Estimates for ideal, clean interfaces

At the surrogate r2SCAN+rVV10 level, orthorhombic SrSn (010) on hexagonal AlTi4N3 (0001) shows a work of separation of 1.83 J/m².
According to surrogate r2SCAN+rVV10, tetragonal Y2BiO2 (103) on tetragonal MnIr (112) has a work of separation of 1.98 J/m².